Within ML-DFT (PBEsol), Hf7B10N2 (P-3m1, No. 164) is found to have a K_0 of 263 GPa. Within ML-DFT (r2SCAN), the Ti–Co antisite pair in Co2Ti3 (P4/mmm, No. 123) (charge: 0) is found to have a close anti-site pair energy of 1.4 eV. Nb3CN2 (P-3m1, No. 164) was studied in ML-DFT (r2SCAN), where its bulk resistivity at room temperature equals 35 μΩ cm. FeCs3S3(110) surface (Cmce, No. 64) was studied in ML-DFT (r2SCAN), where its ionization potential equals 3.1 eV. Y15Fe2Si15 (Pmma) was studied in ML-DFT (r2SCAN) (remark: without LO-TO splitting), where its highest phonon wavenumber at q = 0 (without LO–TO splitting) equals 396 cm⁻¹. In7AlAs8 (P2/c) was studied in ML-r2SCAN+rVV10, where its hole mass equals 0.5 m_e. a film of Bi(0001) on LaAlO3(11−20) was studied in ML-r2SCAN+rVV10 with HSE06 band edges, where its electron injection barrier equals 1.8 eV. Within ML-r2SCAN+rVV10, Cs3TaO5(101) surface (Pnma, No. 62) is found to have a surface formation energy of 0.3 J/m².